Rough figures, taken from calculations and perturbed at random

Q: What does approximate r2SCAN give for vacancy-assisted diffusion of substitutional Zr on B sites in zinc-blende BAs (F-43m, cubic) (2- charge state)?
A: The ΔEm for 3D migration is 3.31 eV.

Q: What does approximate r2SCAN give for interstitial C (C_i) diffusion in polar orthorhombic HfO2 (Pca21, orthorhombic) (2- charge state)?
A: The E_mig along [0 0 1] is 0.8 eV.

Q: What does approximate HSE06 give for the O_C-V_C associate in 4H-SiC (P63mc, hexagonal)?
A: The complex binding energy for neutral pair from neutral constituents (positive = bound) is 2.95 eV.

Task: estimate the approximate HSE06 result for the F_O-Ti_Hf associate in zircon-type HfSiO4 (remark: some electrons of F_O–Ti_Hf(-4) may be the host's own).
Answer: transition level ε(3-/4-) measured from the VBM 7.1 eV

Q: What does approximate HSE06 give for the Na_Zn-V_O associate in O1 Zn1 (remark: a level of Na_Zn may be missing)?
A: The complex binding energy for Na_Zn⁻ + V_O²⁺ -> (Na_Zn-V_O)⁺ (positive = bound) is 1.18 eV.

Task: estimate the approximate HSE06 result for the Sn_In-H_i associate in monoclinic Ga1 In1 O4 Zn1 (P2/m, monoclinic) (modeled as an ordered alloy).
Answer: complex binding energy for Fermi level at the valence band maximum (positive = bound) -0.56 eV

Q: What does approximate r2SCAN give for Sn migration by the interstitial mechanism in Al2O3 (R-3c) (corundum, charge 0) (remark: In r2SCAN a form with the displaced host atom further from the guest, or the host further rearranged, lies up to 0.4 eV below the lowest compact form)?
A: The ΔEm for 3D migration is 2.12 eV.

Task: estimate the approximate HSE06 result for Zn on Cu's site next to Zn on Cu's site in Cu2O (Pn-3m) (remark: the host may rearrange around Zn_Cu–Zn_Cu(-1)).
Answer: complex binding energy for Zn_Cu⁻ + Zn_Cu⁰ -> (Zn_Cu-Zn_Cu)⁻ (positive = bound) 1.08 eV

Task: estimate the approximate HSE06 result for a vacancy of O next to a vacancy of Zr in ZrSiO4 (I41/amd) (remark: the host may rearrange around v_O–v_Zr(+2); v_O–v_Zr(+2) may not be converged; the host may rearrange around v_Zr(0)).
Answer: complex binding energy for V_O²⁺ + V_Zr⁰ -> (V_O-V_Zr)²⁺ (positive = bound) 2.23 eV

Q: What does approximate HSE06 give for the Cd_Ga-Be_i associate in Ga1 N1?
A: The complex binding energy for Fermi level at the valence band maximum (positive = bound) is 0.67 eV.

Task: estimate the approximate HSE06 result for the As_Si-Se_Si associate in Si.
Answer: complex binding energy for Fermi level at the valence band maximum (positive = bound) -0.62 eV

Q: What does approximate HSE06 give for Zn on Ga's site next to Zr on Ga's site in β-Ga2O3 (C2/m)?
A: The transition level ε(+/0) measured down from the CBM is 3.13 eV.